Approximate values from a learned model for materials that may not exist:

[ML-hybrid DFT (HSE06)] tetragonal Ga2AgNaO4 (I-4): high-frequency dielectric constant = 3.32
[ML-r2SCAN+rVV10] (210)-oriented tetragonal Th3Si surface (P4_2/n): specific surface energy = 1.49 J/m2
[ML-DFT (r2SCAN)] trigonal Pd3InTi2Mg (P-31m): bulk modulus K = 129 GPa
[ML-r2SCAN with HSE06 band edges] Nb3Pt on Si(001), with segregated H (remark: this method failed a lab check): electron injection barrier = 0.40 eV
[ML-r2SCAN+rVV10] zirconium phosphorus hafnium titanium oxynitride glass (Zr0.8P0.09Hf0.07Ti0.04O1.462N0.389) (remark: a learned potential made the glass): dens. = 5.55 g/cm^3
[ML-hybrid DFT (HSE06)] BaZrS3 (Pnma), Co on Zr's site (remark: further charges may be stable): acceptor ionization energy (0/−1) = 0.47 eV
[ML-r2SCAN+rVV10] Te0.5Se0.22Ge0.2Ga0.08 glass (remark: a learned potential made the glass): Young's modulus (Y) = 20.8 GPa
[ML-DFT (r2SCAN)] monoclinic AgY5Se4 (C2/m): formation enthalpy = -1.67 eV atom⁻¹
[ML-r2SCAN+rVV10 with HSE06 band edges] Al(110) contact to 1L-α-In2Se3 (tetrahedral In down) (remark: this method failed a lab check): electron injection barrier = 0.15 eV
[ML-r2SCAN with HSE06 band edges] ZrMo2 in contact with AlGaAs2(110) (remark: this method failed a lab check): electron injection barrier = 0.68 eV
[ML-DFT (r2SCAN)] Mg solute in Ta at 800 K: free energy of grain boundary segregation = -0.63 eV
[ML-r2SCAN+rVV10] Au(001)/BeO(10−10) (wurtzite type) stack (remark: this method failed a lab check): interfacial work of separation = 0.61 J/m2
[ML-r2SCAN+U] monoclinic VMg5O6 (C2/m), at 300 K: isotopically pure lattice thermal conductivity = 33 W/m·K
[ML-r2SCAN with HSE06 band edges] Be in contact with c-BN(001) (remark: this method failed a lab check): electron injection barrier = 3.04 eV
[ML-r2SCAN+rVV10] Ce2H2ICl3 (P3m1): estimated band gap = 0.79 eV
[ML-r2SCAN+rVV10] orthorhombic CuLaLiSe3 (Fmmm) (remark: without LO-TO splitting): highest Γ-point phonon frequency = 309 cm⁻¹
[ML-r2SCAN and r2SCAN+rVV10] Ba2ErAlS5 (Cmc21): high-frequency dielectric constant = 4.88
[ML-DFT (r2SCAN)] tetragonal Tl3Sr4Ba8O15 (P4/mmm): bulk modulus K = 78 GPa
[ML-DFT (r2SCAN)] MnAl4Ni (Fd-3m): formation enthalpy = -0.31 eV atom⁻¹
[ML-DFT (r2SCAN)] silicon boron calcium oxynitride glass (Si0.7B0.25Ca0.05O0.73N0.73) (remark: a learned potential made the glass): dielectric constant κ (static) = 6.10
[ML-r2SCAN+rVV10] orthorhombic GaAgSSe (I2_12_12_1): conduction-band effective mass = 0.152 m₀
[ML-r2SCAN+rVV10] Cd2MnWS6 (C2/m): estimated band gap = 0.03 eV
[ML-DFT (r2SCAN)] non-crystalline Fe0.71La0.19B0.1 (remark: a learned potential made the glass): dens. = 6.91 g/cm^3
[ML-r2SCAN+rVV10] orthorhombic CuNd2KSe4 (Cmcm): hole effective mass = 0.97 m₀
[ML-DFT (r2SCAN)] LaBiO3 (R3c), at 300 K: isotopically pure lattice thermal conductivity = 2.43 W/m·K
[ML-DFT (r2SCAN)] Li3Ta3Al7Ga2Ir3Os2 (F-43m), temperature: 300: average lattice thermal conductivity κL at 300 K without isotope scattering (Boltzmann transport equation, r2SCAN) = 10.7 W/m·K
[ML-DFT (r2SCAN)] Sr2NiO3 (P-4m2): r2SCAN-calculated ε_inf = 4.71
[ML-DFT (r2SCAN)] LiInAs2O7 (C2): bulk modulus K = 92 GPa
[ML-r2SCAN+rVV10 with HSE06 band edges] Pnma SnSe(100) on Fm-3m Li2S(110): barrier height for holes going from the film to the substrate = 1.56 eV
[ML-HSEsol] monoclinic SnTiCa2O6 (P2_1/c): estimated band gap = 4.89 eV
[ML-DFT (r2SCAN)] bcc W, single chromium impurity atom: solution energy E_sol (elemental solute reference) = 0.36 eV
[ML-DFT (r2SCAN)] Zr2U3As5P (Cmce), (010) surface: specific surface energy = 1.01 J/m2